Estimated by a model fitted to DFT

bromellite (BeO), first-neighbour pair formed by Ag at a site normally held by Be and S occupying one O site; ML-estimated HSE06 (remark: shallow levels aren't counted); energy of the +3/+2 transition above the valence band top: 0.33 eV
hafnon (HfSiO4), Lu on the Hf sublattice and Ta at a site normally held by Si side by side; ML-estimated HSE06 (remark: shallow levels aren't counted); ε(-1/-2) − E_V: 6.2 eV
zinc-blende ZnTe, complex of substitutional Si on the Zn site and a single Mg atom replacing Zn at nearest-neighbour separation; estimated HSE06 (remark: shallow levels aren't counted); ε(+2/0) − E_V: 1.22 eV
monoclinic HfO2, C on O's site next to P on Hf's site; ML-predicted HSE06 (remark: shallow levels aren't counted); (+7/+5) level measured from the valence band maximum: 1.37 eV
sapphire (Al2O3), Sr on Al's site next to W on Al's site; ML-estimated HSE06 (remark: shallow levels aren't counted); 0/-1 ionization level above the VBM: 5.63 eV
Hf0.5Zr0.5O2 in hafnia's polar orthorhombic form, with Hf and Zr in alternate (001) planes, complex of In in place of one Hf atom and Sc replacing a Hf atom; estimated HSE06 (remark: shallow levels aren't counted); transition level for 0/-2 relative to the VBM: 1.18 eV
fluorite CaF2, first-neighbour pair formed by the B_Ca substitutional defect and Li at an interstitial site; estimated HSE06 (remark: shallow levels aren't counted); -2/-3 charge-state transition energy above the VBM: 9.38 eV
crystalline InGaZnO4, with Ga and Zn ordered in rows, Ti_Zn substitutional defect and substitutional W on the Ga site side by side; ML-predicted HSE06 (remark: shallow levels aren't counted); +5/+4 level, VBM-referenced: 1.61 eV
diamond cubic Si, nearest-neighbour configuration of Ag occupying one Si site and the Bi_Si substitutional defect; surrogate HSE06 (remark: shallow levels aren't counted); (0/-1) level measured from the valence band maximum: 0.74 eV
wurtzite AlN, 1NN complex of Lu on the Al sublattice with substitutional B on the Al site; ML-HSE06 (remark: shallow levels aren't counted); 0/-1 level, VBM-referenced: 5.46 eV
h-BN (space group P63/mmc), C at a site normally held by N with one Hf atom in place of a host B atom as its nearest neighbour; ML-estimated HSE06 (remark: shallow levels aren't counted); (+1/0) level measured from the valence band maximum: 0.81 eV
α-quartz SiO2, Y on Si's site next to a vacancy of O; ML-estimated HSE06 (remark: shallow levels aren't counted); transition level above valence band (+2/+1): 0.04 eV
monoclinic ZrO2, Ba_Zr-Nb_Zr complex; ML-estimated HSE06 (remark: shallow levels aren't counted); transition level above valence band (-1/-2): 4.23 eV
MgO (space group Fm-3m), complex of Li replacing a Mg atom and O replacing a Mg atom; estimated HSE06 (remark: shallow levels aren't counted); position of the +2/+1 level above the VBM: 0.1 eV
CuAu-type InGaAs2, In monovacancy immediately neighbouring substitutional Na on the Ga site, an ordered alloy; ML-estimated HSE06 (remark: shallow levels aren't counted); -1/-2 thermodynamic level (from VBM): 0.57 eV
wurtzite GaN, In_Ga-Si_N complex; ML-estimated HSE06 (remark: shallow levels aren't counted); thermodynamic charge transition level (+5/+3) from the valence band: 0.17 eV